- Sc₂MoTa₉ [P4/mmm]: ML-DFT-r2SCAN intraband plasma frequency 4.39 eV
- Cu₂Zn [Cmmm]: ML-DFT-r2SCAN intraband plasma frequency 9.02 eV